Learned estimates of DFT results for possibly hypothetical materials (not simulated directly):

| Formula | Symmetry | Functional | Result |
|---|---|---|---|
| cubic Cs2RbYH6 | Fm-3m, #225 | ML-DFT (r2SCAN) | ε_inf 3.0 |
| trigonal KLiZnTe2 | P3m1, #156 | ML-DFT (r2SCAN) | ε_inf 5.7 |
| rhombohedral Sr2TiSnO6 | R3, #146 | ML-hybrid DFT (HSE06) | ε_inf 4.2 |
| Ba3CoTa2O9 | P-3m1 | ML-r2SCAN+U and HSE06 | ε_inf 4.3 |
| rhombohedral Zn2Si5O12 | R-3, #148 | ML-DFT (r2SCAN) | ε_inf 2.6 |
| monoclinic LaFe3O6 | C2/m, #12 | ML-r2SCAN+U | ε_inf 5.0 |
| tetragonal La2Mo2PCN9 | I-4m2, #119 | ML-DFT (r2SCAN) | electronic part of the relative permittivity at the r²SCAN level 6.6 |
| La4Nd6Zr5O25 | R3c | ML-r2SCANh | ε_inf 4.3 |